Machine-learning estimates, not calculations

Q: What does ML-r2SCAN+rVV10 give for a ZnS(111)B (F-43m)/CaMg$_2$Bi$_2$(0001) (P-3m1) stack?
A: The work of separation is 1.07 J/m².

Q: What does ML-r2SCAN+rVV10 give for a ZrTe(10-10) (P-6m2)/BiI$_3$(0001) (R-3) stack (remark: this method failed a lab check: work of separation)?
A: The work of separation is 0.26 J/m².

Task: estimate the ML-r2SCAN+rVV10 result for P-3m1 Mg3Nb6O11(11-20) on Cmcm CaPtO3(110).
Answer: work of separation 3.92 J/m²

Q: What does ML-r2SCAN+rVV10 give for a Pt$_3$Si(10-1) (C2/m)/MoP(0001) (P-6m2) stack?
A: The work of separation is 4.4 J/m².

Task: estimate the ML-r2SCAN+rVV10 result for a HfTe$_3$(001) (P2$_1$/m)/SrTiO$_3$(100) (Pm-3m) stack (remark: this method failed a lab check: work of separation).
Answer: work of separation 0.54 J/m²

Task: estimate the ML-r2SCAN+rVV10 result for cesium hexachloroplatinate (110) covered by cubic hafnium oxide (110).
Answer: work of separation 0.44 J/m²

Task: estimate the ML-r2SCAN+rVV10 result for a TaRu(110) (P4/mmm)/LaRh$_2$(100) (Fd-3m) stack.
Answer: work of separation 4.28 J/m²

Task: estimate the ML-r2SCAN+rVV10 result for a BaAgSb(10-12) (P6$_3$/mmc)/CdTe(110) (F-43m) stack.
Answer: work of separation 0.9 J/m²

Q: What does ML-r2SCAN+rVV10 give for a CoAl(110) (Pm-3m)/Rb$_2$PbCl$_6$(100) (Fm-3m) stack (remark: this method failed a lab check: work of separation)?
A: The work of separation is 0.42 J/m².

Q: What does ML-r2SCAN+rVV10 give for Pnma Fe3C(010) on I-42d CuBSe2(103) (remark: this method failed a lab check: work of separation)?
A: The work of separation is 1.99 J/m².

Q: What does ML-r2SCAN+rVV10 give for Ru(0001) on Ta2B(101) (CuAl2 structure) (remark: this method has passed no lab check, and failed one on pairs that react)?
A: The work of separation is 5.32 J/m².

Q: What does ML-r2SCAN+rVV10 give for Im-3m W(100) on P-3m1 TiSe2(0001)?
A: The work of separation is 2.45 J/m².

Task: estimate the ML-r2SCAN+rVV10 result for a ZrW$_2$(110) (Fd-3m)/BaAu$_2$P$_4$(001) (Fddd) stack (remark: this method failed a lab check: work of separation).
Answer: work of separation 3.94 J/m²

Task: estimate the ML-r2SCAN+rVV10 result for a TiH$_2$(101) (I4/mmm)/TaAs(103) (I4$_1$md) stack.
Answer: work of separation 1.74 J/m²

Task: estimate the ML-r2SCAN+rVV10 result for a KCuO$_2$(010) (Cmcm)/CuGaSe$_2$(101) (I-42d) stack.
Answer: work of separation 0.31 J/m²

Task: estimate the ML-r2SCAN+rVV10 result for a ZrPtGe(100) (Pnma)/LaCu$_2$(10-11) (P6/mmm) stack.
Answer: work of separation 2.52 J/m²

Q: What does ML-r2SCAN+rVV10 give for a Ta$_4$AlC$_3$(0001) (P6$_3$/mmc)/HgIn(10-14) (R-3m) stack?
A: The work of separation is 2.6 J/m².

Q: What does ML-r2SCAN+rVV10 give for a ScPt(111) (Pm-3m)/Zr$_5$Si$_3$(0001) (P6$_3$/mcm) stack?
A: The work of separation is 3.87 J/m².

Q: What does ML-r2SCAN+rVV10 give for a Sb(0001) (R-3m)/SnS$_2$(0001) (P-3m1) stack (remark: this method failed a lab check: work of separation)?
A: The work of separation is 0.29 J/m².

Task: estimate the ML-r2SCAN+rVV10 result for a Ni$_2$B(101) (I4/mcm)/K$_2$PdCl$_4$(111) (P4/mmm) stack (remark: this method failed a lab check: work of separation).
Answer: work of separation 1.2 J/m²

Q: What does ML-r2SCAN+rVV10 give for a Cu$_2$ZnGeSe$_4$(101) (I-42m)/CsCl(110) (Pm-3m) stack?
A: The work of separation is 0.27 J/m².

Q: What does ML-r2SCAN+rVV10 give for a PtTe$_2$(0001) (P-3m1)/MnPd(101) (P4/mmm) stack?
A: The work of separation is 1.55 J/m².

Task: estimate the ML-r2SCAN+rVV10 result for I-43d Y2C3(100) on Pm-3m KMnF3(100) (remark: this method failed a lab check: work of separation).
Answer: work of separation 2.13 J/m²

Task: estimate the ML-r2SCAN+rVV10 result for a LaBi(100) (Fm-3m)/PaIr$_3$(100) (Pm-3m) stack.
Answer: work of separation 2.66 J/m²